Estimated by a model fitted to DFT

With ML-predicted DFT (r2SCAN), we obtain for vacancy-mediated vanadium diffusion on the carbon sublattice in diamond-cubic C (Fd-3m) (+2 charge state) a migration barrier of 7.71 eV.
With estimated hybrid DFT (HSE06), we obtain for zinc on the gallium site adjacent to indium on the gallium site in β-Ga2O3 a binding energy Eb (Fermi level at the host's own trapped hole's level, energy cost of separating the pair) of 0.01 eV.
With estimated hybrid DFT (HSE06), we obtain for an interstitial nickel atom adjacent to an oxygen monovacancy in bixbyite In2O3 a binding energy Eb ((V_O–Ni_i)•••• from V_O•• + Ni_i••, energy cost of separating the pair) of -1.34 eV.
Calculations on C on O's site next to O on Zr's site in monoclinic ZrO2 (P21/c) with ML-estimated hybrid DFT (HSE06) (remark: shallow levels aren't counted) yield a (0/2−) transition level above the valence band of 4.02 eV.
Calculations on a hafnium monovacancy adjacent to molybdenum on the hafnium site in o-HfO2 (Pca21) with surrogate hybrid DFT (HSE06) (remark: shallow levels aren't counted) yield a (7−/8−) transition level above the valence band of 5.73 eV.
Calculations on Pd migration by the interstitial mechanism in Y3Al5O12 (Ia-3d) (garnet, charge +2) with estimated hybrid DFT (HSE06) yield a migration barrier of 0.95 eV.
Calculations on yttrium on the lanthanum site adjacent to phosphorus on the lanthanum site in hexagonal La2O3 with ML-estimated hybrid DFT (HSE06) yield a binding energy Eb (neutral pair from neutral constituents, energy cost of separating the pair) of 0.22 eV.
Calculations on La migration by the vacancy mechanism in Au (Fm-3m) (fcc, on Au's site, paired with a vacancy of Au) with surrogate DFT (r2SCAN) yield a migration barrier of 1.52 eV.
Calculations on interstitial tungsten adjacent to molybdenum on the tungsten site in 2H-S2W with ML-hybrid DFT (HSE06) yield a binding energy Eb ((Mo_W–W_i)× from Mo_W× + W_i×, energy cost of separating the pair) of 0.26 eV.
Calculations on an interstitial carbon atom adjacent to a substitutional bismuth dopant in Ge with estimated hybrid DFT (HSE06) (remark: shallow levels aren't counted) yield a (0/−) acceptor level above the valence band of 0.63 eV.
With ML-hybrid DFT (HSE06), we obtain for molybdenum diffusing interstitially in rutile GeO2 (P42/mnm) (+2 charge state) a migration barrier of 1.46 eV.
With ML-predicted hybrid DFT (HSE06), we obtain for Ge on Si's site next to a vacancy of Si in Si2N2O (Cmc21) a binding energy Eb (Fermi level at the conduction band minimum, energy cost of separating the pair) of -2.17 eV.
Calculations on As on O's site next to S on O's site in alpha-Al2O3 (R-3c) with ML-hybrid DFT (HSE06) (remark: shallow levels aren't counted) yield a (3+/2+) triple donor level above the valence band of 1.79 eV.
With ML-estimated hybrid DFT (HSE06), we obtain for vanadium diffusing interstitially in α-quartz O2Si (P3221) (neutral) a migration barrier of 0.9 eV.
With surrogate hybrid DFT (HSE06), we obtain for tellurium on the carbon site adjacent to rhenium on the silicon site in 4H-CSi a binding energy Eb ((Re_Si–Te_C)•• from Re_Si× + Te_C••, energy cost of separating the pair) of 0.89 eV.
Calculations on Sb migration by the interstitial mechanism in ZrSiO4 (I41/amd) (zircon-type, charge +5) with ML-estimated hybrid DFT (HSE06) yield a migration barrier of 1.88 eV.
Calculations on tantalum diffusing interstitially in AlAs (+5 charge state) with surrogate DFT (r2SCAN) yield a migration barrier of 2.4 eV.
With ML-predicted DFT (r2SCAN), we obtain for As migration by the vacancy mechanism in YOF (R-3m) (rhombohedral, on Y's site, paired with a vacancy of Y, charge -3) a migration barrier of 2.86 eV.
Calculations on an interstitial carbon atom adjacent to silver on the zinc site in cubic SZn with ML-predicted hybrid DFT (HSE06) yield a binding energy Eb ((Ag_Zn–C_i)′ from Ag_Zn′ + C_i×, energy cost of separating the pair) of 0.54 eV.
With surrogate hybrid DFT (HSE06), we obtain for manganese on the hafnium site adjacent to arsenic on the hafnium site in ordered Hf0.5Zr0.5O2 (Pc) (compositionally ordered alloy) (remark: shallow levels aren't counted) a (−/3−) transition level above the valence band of 3.71 eV.
Calculations on vanadium diffusing interstitially in bulk 2H-MoS2 (P63/mmc) (+1 charge state) with ML-estimated DFT (r2SCAN) yield a migration barrier of 1.17 eV.
Calculations on interstitial tungsten adjacent to an interstitial fluorine atom in 2H-Se2W with estimated hybrid DFT (HSE06) yield a binding energy Eb ((F_i–W_i)× from F_i′ + W_i•, energy cost of separating the pair) of 0.53 eV.
Calculations on an interstitial manganese atom adjacent to an interstitial beryllium atom in GaN with ML-estimated hybrid DFT (HSE06) (remark: shallow levels aren't counted) yield a (3+/2+) triple donor level above the valence band of 1.32 eV.
Calculations on sulfur on the oxygen site adjacent to fluorine on the oxygen site in rutile O2Sn with estimated hybrid DFT (HSE06) yield a binding energy Eb (neutral pair from neutral constituents, energy cost of separating the pair) of 0.25 eV.